Rough figures, taken from calculations and perturbed at random.

The approximate r2SCAN number for the transition level above valence band (+1/0) of substitutional Sn on the Hf site paired with substitutional Nb on the Hf site in monoclinic HfO2 is 2.96 eV.
The approximate HSE06 value of the transition level above valence band (+2/+1) for Sc on Mg's site next to a vacancy of Mg in MgO (Fm-3m) is 0.0 eV.
We consider C on O's site next to Ga on In's site in bixbyite In2O3 (Ia-3), for which the approximate HSE06 transition level above valence band (+4/+3) is 2.27 eV.
Question: For substitutional Ti on the Al site paired with substitutional C on the O site in α-Al2O3 (R-3c, rhombohedral) (remark: C_O–Ti_Al(+5) may not be converged; C_O–Ti_Al(+4) may not be converged), what is the transition level above valence band (+5/+4) in approximate r2SCAN? Answer: about 0.3 eV.
The approximate r2SCAN data give the transition level above valence band (-2/-3) for an interstitial Li atom paired with a vacancy on the Si sublattice in α-quartz SiO2 (P3221, trigonal) (remark: the atom fills the vacancy; v_Si–Li_i(-3) may not be converged) as about 4.2 eV.
In the approximate r2SCAN description of Hf on Zr's site next to Ta on Zr's site in monoclinic ZrO2 (P21/c), the transition level above valence band (+1/0) is 4.1 eV.
What does approximate HSE06 give for the transition level above valence band (+1/-1) of an interstitial Li atom paired with substitutional S on the O site in α-quartz SiO2 (remark: S_O–Li_i(+1) is lower with its parts further apart; the host may rearrange around S_O–Li_i(-1))? about 5.8 eV.
The approximate PBE0 prediction for the transition level above valence band (0/-2) of an interstitial H atom paired with substitutional B on the Be site in alpha-BeO is 8.00 eV.
System: Si on In's site next to interstitial O in bixbyite In2O3 (Ia-3); functional: approximate PBE0; transition level above valence band (+2/+1): 0.87 eV.
Method: approximate PBE0; property: transition level above valence band (+1/0); structure: substitutional Zr on the Ga site paired with substitutional Li on the Ga site in monoclinic Ga2O3; value: 0.46 eV.
For the transition level above valence band (+4/+2) for a vacancy on the O sublattice paired with substitutional Si on the Zn site in ZnO (remark: Si_Zn–v_O(+4) may not be converged), the approximate PBE0 value is 2.03 eV.
Our approximate HSE06 estimate of the transition level above valence band (+1/-1) for Sn on Al's site in wurtzite AlN (P63mc) is 4.69 eV.
When an interstitial H atom paired with substitutional Y on the Al site in AlN is treated with approximate HSE06, the transition level above valence band (+1/-1) is about 3.7 eV.
In approximate HSE06, the transition level above valence band (+1/0) associated with an interstitial H atom paired with substitutional Na on the Ca site in alpha-CaF2 is 0.7 eV.
The approximate r2SCAN prediction for the transition level above valence band (+2/+1) of a Se substitutional paired with a S substitutional in Si is 0.4 eV.
Using approximate PBE0, we find that the transition level above valence band (+1/0) for substitutional Si on the B site paired with N on the B site in h-BN (remark: the host may rearrange around N_B–Si_B(0)) is about 3.1 eV.
The transition level above valence band (+2/0) obtained with approximate HSE06 for an interstitial H atom paired with substitutional F on the O site in α-SnO (P4/nmm, tetragonal) is about 0.5 eV.
